Estimates from a network trained on simulations for known or invented materials

Q: What does ML-RPBE give for the (100) surface of Cu2ZnSrTe4 (I-4)?
A: The adsorption energy of CO by RPBE is -0.4 eV.

Task: estimate the ML model of the study of adsorption in HSE06 (starting from r2SCAN's structures) result for the (110) surface of K8PbTe6 (I-42m).
Answer: adsorption energy of S by HSE06 0.0 eV

Q: What does ML-BEEF-vdW, on RPBE's structures give for YPd2Cu6Ag4(100) surface (F-43m)?
A: The adsorption energy of O by BEEF-vdW is -0.6 eV.

Task: estimate the ML-RPBE result for BeCdGe2Al4(102) surface (I-42m).
Answer: adsorption energy of CO by RPBE -0.6 eV

Task: estimate the ML model of the study of adsorption in HSE06+D4 (starting from r2SCAN's structures) result for K2SrGeO4(100) surface (I-4).
Answer: adsorption energy of H by HSE06+D4 0.2 eV

Q: What does an ML model of the study of adsorption in HSE06 (starting from r2SCAN's structures) give for BaScNi(130) surface (Cmcm)?
A: The adsorption energy of H by HSE06 is -0.8 eV.

Q: What does ML-RPBE give for Mo3Ge(100) surface (Pm-3n)?
A: The adsorption energy of O by RPBE is -1.2 eV.

Task: estimate the ML-RPBE result for Y2InCoO6(100) surface (I4/mmm).
Answer: adsorption energy of O by RPBE 1.9 eV